# Machine-learning estimates

At the ML-DFT-r2SCAN level, ordered Cs$_{0.5}$K$_{0.5}$Cr$_{2}$BiO$_{8}$ (Cm) shows a hole mass of 6.1 m_e.
At the ML-DFT-r2SCAN level, CsK$_{2}$AlS$_{3}$ (C2/m) shows a hole mass of 5.3 m_e.
At the ML-r2SCAN+U level, PdHfF$_{6}$·3H$_{2}$O (C2/c) shows a hole mass of 16.3 m_e.
At the ML-r2SCAN+rVV10 level, C$_{11}$H$_{4}$F$_{3}$NS (P$\bar{1}$) shows a hole mass of 5.5 m_e.
According to ML-HSE06 with spin-orbit coupling where it matters, averaged at 300 K, over all directions, CuMg2InSe4 (Pmn21) (carriers: holes) has a mean hole mass in HSE06 of 1.54 mₑ.
According to ML-DFT-r2SCAN, Ce$_{6}$ZrGe$_{2}$O$_{14}$ (P3) has a hole mass of 42 m_e.
At the ML-r2SCAN+rVV10 level, vacancy-ordered double perovskite cesium zirconium iodide shows a hole mass of 1.04 m_e.
At the ML-r2SCAN+U, without spin-orbit coupling, averaged at 300 K, over all directions level, ordered Sr$_{1.5}$Ca$_{0.5}$MnTiO$_{6}$ (Cmm2) shows a mean hole mass of 1.83 mₑ.
At the ML-r2SCAN+rVV10 level, K$_{2}$BaUTe$_{4}$ (P2/m) shows a hole mass of 1.55 m_e.
At the ML-DFT-r2SCAN level, tetragonal double perovskite strontium zinc tungstate shows a hole mass of 1.53 m_e.
According to ML-r2SCAN+rVV10, K2CaThS4 (P2/m) has a hole mass of 1.52 m_e.
At the ML-DFT-r2SCAN level, IrSiS (P2$_{1}$/c) shows a hole mass of 0.48 m_e.
According to ML-r2SCAN+rVV10, AlTeSe3 (P21/c) has a hole mass of 0.39 m_e.
At the ML-r2SCAN+rVV10 level, Sr$_{7}$Sb$_{2}$Br$_{2}$N$_{3}$ (P2$_{1}$) shows a hole mass of 3.02 m_e.
At the ML-HSE06 with spin-orbit coupling where it matters, averaged at 300 K, over all directions level, TlAlAs$_{2}$ (C2/m) shows a mean hole mass in HSE06 of 0.39 mₑ.
According to ML-r2SCAN+U, Li$_{3}$Cu$_{3}$MgNiO$_{8}$ (R$\bar{3}$m) has a hole mass of 2.61 m_e.
At the ML-r2SCAN+rVV10 level, Na$_{4}$CdP$_{2}$ (R$\bar{3}$m) shows a hole mass of 1.53 m_e.
According to ML-r2SCAN+rVV10, C15H14CuNO (P1) has a hole mass of 7.9 m_e.
According to ML-r2SCAN+rVV10, NaTe$_{3}$I (Pmna) has a hole mass of 0.89 m_e.
According to ML-r2SCAN+rVV10, Cd$_{2}$HgS$_{2}$O (Cmc2$_{1}$) has a hole mass of 1.22 m_e.
At the ML-r2SCAN+rVV10 level, ordered AlSI$_{0.5}$Br$_{0.5}$ (Cm) shows a hole mass of 1.20 m_e.
According to ML-r2SCAN+rVV10, TlLaMnSe$_{3}$ (Cmcm) has a hole mass of 1.83 m_e.
According to ML-r2SCAN+U+rVV10, FrNaAl$_{2}$Br$_{8}$ (P$\bar{1}$) has a hole mass of 5.4 m_e.
At the ML-r2SCAN+U level, Na$_{3}$MnO$_{2}$F$_{2}$ (Cmmm) shows a hole mass of 8.3 m_e.
At the ML-r2SCAN+rVV10 level, Cu$_{3}$Ba(OH)$_{6}$Br$_{2}$ (P$\bar{3}$m1) shows a hole mass of 3.4 m_e.
At the ML-r2SCAN+rVV10 level, Cs4HgAs2 (R-3m) shows a hole mass of 1.62 m_e.
At the ML-DFT-r2SCAN level, ScIn$_{3}$Ag$_{4}$Mo$_{8}$O$_{32}$ (P$\bar{1}$) shows a hole mass of 14.9 m_e.
According to ML-r2SCAN+rVV10, Fr$_{7}$CsZr$_{4}$Br$_{24}$ (Fm$\bar{3}$m) has a hole mass of 2.58 m_e.
At the ML-HSE06 with spin–orbit coupling level, scandium(III) telluride (C2/m) shows a hole mass of 0.257 m_e.
At the ML-DFT-r2SCAN level, KLiZrSe$_{3}$ (P2$_{1}$/m) shows a hole mass of 0.88 m_e.
At the ML-DFT-r2SCAN level, Ag₂AuCrS₄ (R3, No. 146) shows a hole mass of 1.40 m_e.
According to ML-DFT-r2SCAN, KNa$_{11}$Rh$_{6}$F$_{36}$ (P321) has a hole mass of 41 m_e.